Estimates, from a fitted model

# ML-estimated fundamental gap [eV]; ML-estimated melting point [K]; ML-estimated total thermal conductivity [W/mK]
AsPb$_{3}$Se$_{4}$Br: 1.28 880 0.421
Ca3Fe2CoP4O17: 2.51 1400 3.01
RuSb1.9P0.1: 0.33 1400 8.1
Ag₃N₂NdO₈: 3.02 770 0.62
InCuSe$_{0.1}$S$_{1.9}$: 1.44 1300 3.95
HgNaAsS$_{3}$: 2.32 730 0.62
Cu$_{2.03}$Zn$_{1.04}$Ge$_{0.66}$Si$_{0.31}$Se$_{3.6}$S$_{0.4}$: 1.60 1200 1.61
In$_{0.09}$Al$_{0.91}$P: 2.47 2100 19.4
Ga$_{0.7}$SbB$_{0.3}$: 0.73 950 11.6
CsBr$_{0.8}$I$_{0.2}$: 6.54 910 0.76
Cd$_{3}$As$_{1.82}$P$_{0.18}$: 0.18 1000 1.50
CuSb$_{0.04}$Bi$_{0.96}$S$_{2}$: 1.03 930 0.54
Ca5(Nd7O13)2: 4.81 2400 2.27
SnS$_{1.2}$Se$_{0.8}$: 1.72 940 4.11
CrTe$_{2}$S$_{5}$ (space group No. 133): 1.10 740 1.56
Sr4Ru3S8Cl: 0.76 1400 1.30
Lu$_{0.2}$Ho$_{0.8}$VO$_{4}$: 3.71 2000 6.7
Sn$_{0.83}$Ge$_{0.17}$Se: 0.88 900 0.78
In1.8Ga0.2HgSe4: 1.44 1100 1.09
Ga$_{2}$K$_{3}$AsSe$_{11}$: 1.87 780 0.69
Eu$_{3}$BS$_{2.8}$Se$_{0.2}$O$_{3}$: 1.77 1600 2.24
AlNa$_{5}$P$_{4}$O$_{14}$: 6.89 1100 1.44
Sr$_{0.95}$Ca$_{0.05}$FeO$_{2}$: 1.77 1800 3.40
ScAgW$_{2}$O$_{8}$: 3.26 1400 1.99
PdAg$_{2}$S$_{2}$: 0.66 1000 0.67
MnNa$_{2}$H$_{9}$ (space group No. 189): 3.44 520 2.60
Cs1.8Rb1.2PW3O13: 3.40 1200 1.15
Cs$_{2}$GeSeI$_{4}$Cl$_{6}$: 1.95 490 0.381
PbSe$_{0.96}$S$_{0.04}$: 0.23 1300 1.55
MgTa2O5.64Se0.36 (space group Pbcn): 3.21 1800 2.64
K2Sn0.93Sc0.07I5.89: 1.39 660 0.422
NiLiBr$_{3}$: 2.76 840 1.48